Estimated by a model fitted to DFT

I4/mmm MoSi2(101)/P6_3/mmc Cd(10-10) interface | ML-estimated r2SCAN+rVV10 | work of separation: 1.72 J/m²
Fm-3m ScSe(100)/I4/mmm In(110) interface | ML-estimated r2SCAN+rVV10 | work of separation: 0.78 J/m²
R-3m Bi2Te2S(0001)/P3_121 Se(10-10) interface | ML-estimated r2SCAN+rVV10 | work of separation: 0.22 J/m²
P4/mmm FePt(001) on Fm-3m LiF(100) | ML-estimated r2SCAN+rVV10 (remark: this method failed a lab check: work of separation) | work of separation: 1.03 J/m²
I4/mmm Ba3In2O6(001)/P4/nmm LaOBr(001) interface | ML-estimated r2SCAN+rVV10 | work of separation: 0.37 J/m²
P6_3/mcm Sc5Si3(10-10)/Im-3m Nb(110) interface | ML-estimated r2SCAN+rVV10 | work of separation: 3.86 J/m²
Pmmn Cu3Sn(021) on R3m NiS(11-20) | ML-estimated r2SCAN+rVV10 | work of separation: 1.46 J/m²
Cu(001) on PtCoO2(11−20) (delafossite structure) | ML-estimated r2SCAN+rVV10 (remark: this method has passed no lab check, and failed one on pairs that react) | work of separation: 2.34 J/m²
P6/mmm TaB2(10-11)/P6_3/mmc Ru(0001) interface | ML-estimated r2SCAN+rVV10 | work of separation: 4.21 J/m²
Pmmn Cu3Al(001)/R-3m AgScO2(0001) interface | ML-estimated r2SCAN+rVV10 (remark: this method failed a lab check: work of separation) | work of separation: 2.13 J/m²
Pm-3n Nb3Ge(111) on Fm-3m LaMg3(100) | ML-estimated r2SCAN+rVV10 | work of separation: 2.5 J/m²
Fd-3m Bi2Ir2O7(100)/P4/nmm BaHBr(001) interface | ML-estimated r2SCAN+rVV10 (remark: this method failed a lab check: work of separation) | work of separation: 0.34 J/m²
R-3m MoB2(10-14)/Im-3m K(100) interface | ML-estimated r2SCAN+rVV10 | work of separation: 1.2 J/m²
P6_3/mmc Ru(0001)/Pm-3m Pd3Sn(100) interface | ML-estimated r2SCAN+rVV10 | work of separation: 4.05 J/m²
Immm Na2PtO2(001)/P6_3mc BeO(11-20) interface | ML-estimated r2SCAN+rVV10 | work of separation: 0.56 J/m²
Fd-3m LaPt2(110)/Fd-3m TiW(110) [bcc (110)] interface | ML-estimated r2SCAN+rVV10 | work of separation: 3.84 J/m²